Estimates, from a fitted model

Columns: ML-estimated Young's modulus [gigapascals]; ML-estimated heat of formation [eV/atom]
BaHfZrTaTiC5 = 288, -0.74
Sr$_{0.1}$Ba$_{0.9}$Si$_2$ = 65, -0.47
Rh$_{0.77}$Er$_{1.23}$Ge$_2$O$_7$ = 144, -2.37
CaBAsO$_5$ = 138, -2.50
Nb5P3 = 283, -0.93
Co$_{0.01}$Fe$_{2.97}$In = 119, 0.05
La3TaNb2Cr2O15 = 191, -3.20
Li$_3$AlCN = 167, -0.59
H9RhC3 (P42/n) = 22.1, -0.06
Ti$_{0.87}$W$_{0.13}$C = 486, -0.89
CSSn2 = 64, -0.03
Te$_{0.1}$Si$_{0.9}$O$_2$ = 98, -2.86
Ta2SnC = 222, -0.45
Er$_3$Al$_{10}$ = 136, -0.42
O3GeC2 = 17.9, -0.97
Ti$_{0.97}$Nb$_{0.03}$C (Fm-3m) = 463, -0.97
Ti$_{0.36}$Ta$_{0.43}$V$_{0.21}$C$_{0.92}$Ga$_{0.08}$ = 408, -0.74
Eu$_{0.3}$La$_{1.7}$ZnPdO$_6$ = 148, -2.49
Zr$_7$Nb$_3$C$_7$N$_3$ = 434, -1.26
C7H6N2O = 17.0, -0.07
SrPtO3 = 165, -1.77
Gd$_3$Ge$_3$PO$_{13}$ = 134, -2.90
TaB$_{1.87}$C$_{0.1}$ = 532, -0.63
ZnTiP2Pt2 = 152, -0.79
BaFe$_2$Sb$_{0.45}$P$_{1.55}$ = 123, -0.77
V$_{0.97}$Mo$_{0.03}$B$_{0.88}$ (Fm-3m) = 493, -0.80
Re$_3$Ge$_{6.49}$Ga$_{0.51}$ = 263, -0.06
HoGa$_{10}$Mo$_2$ = 156, -0.28
V$_{11}$C$_8$ = 392, -0.60
Cd$_6$I = 40.7, -0.14
La$_{1.94}$Nd$_{0.06}$Ge = 65, -0.73
Ti$_{0.2}$Mn$_{2.8}$ = 201, -0.09